Q: What does ML-r²SCAN+U give for MnO4Te [Cmcm, orthorhombic]?
A: The mh* is 4.7 m0.